Crystal; Symmetry; Case; Theory; Remark; ε(−/0) − Ev [eV]
O7 Si2 Sr3; I4/mmm, no. 139; Al replacing Si; ML-r²SCAN with HSE06 band edges; further charges may be stable; 0.82
Cd1 Cl6 In1 Na1; P-31m, no. 162; O replacing Cl; ML-r²SCAN+rVV10 with HSE06 band edges; further charges may be stable; 2.36
Cu2 S3 Se1 Sn1 Zn1; P1, no. 1; Mg replacing Sn; ML-HSE06; further charges may be stable; 0.03
C14H19N7; P-1, no. 2; H-on-C antisite defect; ML-DD-RSH-CAM; further charges may be stable; 3.06
Al5 C3 N1; P63mc, no. 186; Si replacing N; ML-r²SCAN with HSE06 band edges; further charges may be stable; 0.38
Ba5 Sn1 Te6; C2/m, no. 12; Sb replacing Te; ML-HSE06; further charges may be stable; 0.84
BaMg2As2; P-3m1; interstitial As; ML-HSE06; further charges may be stable; 1.16
Cd1 Te2 Zn1; P3m1, no. 156; Mg replacing Te; ML-HSE06; further charges may be stable; 1.45
Br7 H4 I1 N12 Sr24; Pm, no. 6; Sr-on-H antisite defect; ML-HSE06; further charges may be stable; 2.36
Ca1 P2 Sr1; P-62m, no. 189; Cu replacing P; ML-HSE06; further charges may be stable; 0.61
TlTaS3; Pnma; W on Ta's site; ML-HSE06; further charges may be stable; 1.02
Al1 Ga1 Sb2; I-42d, no. 122; vanadium replacing Ga; ML-HSE06; further charges may be stable; 0.85
Nb3 Ni5 Sb5; C2, no. 5; Sb self-interstitial; ML-r²SCAN with HSE06 band edges; further charges may be stable; 0.72
C9H11Cu2N15; P-1, no. 2; P replacing H; ML-HSE06; further charges may be stable; 2.49
Be1 P2; C2/c, no. 15; C replacing P; ML-r²SCAN with HSE06 band edges; further charges may be stable; 0.14
B1 Bi1 O3; P21/c, no. 14; Si replacing Bi; ML-r²SCAN with HSE06 band edges; further charges may be stable; 3.11